# Machine-learning estimates

When SrNiGa (P4/nmm) is calculated with ML-r2SCAN meta-GGA, the interband ε2 (3 eV) is 6.78. When La3Ag4Au2 (C2/m, no. 12) is calculated with ML-r2SCAN meta-GGA, the interband ε2 (3 eV) is 6.45. We ran ML-r2SCAN meta-GGA on Cu22BeAl4 (F-43m) and found that its interband ε2 (3 eV) is 9.3. We ran ML-r2SCAN meta-GGA on Fe6Ag15Ir4 (I4/mcm) and found that its interband ε2 (3 eV) is 10.5.